Machine-learning estimates, not calculations

According to ML-predicted r2SCAN+rVV10, a film of HoTe(100) (Fm-3m) on MnO$_2$(100) (P4$_2$/mnm) (remark: this method failed a lab check: work of separation) has an ideal work of separation of 2.39 J/m².
According to ML-predicted r2SCAN+rVV10, a film of HfN(100) (Fm-3m) on Sb$_2$Te(0001) (P-3m1) has an ideal work of separation of 1.13 J/m².